Output of a DFT surrogate for real and hypothetical materials:

an ML model of a dielectric-dependent hybrid + spin-orbit coupling predicts that the KNbO3/PbZr0.5Ge0.5O3 heterojunction, strained to K0.5Ag0.5NbO3 (001) (remark: this method failed a lab check) has an electron barrier from the first layer into the second layer of 1.1 eV.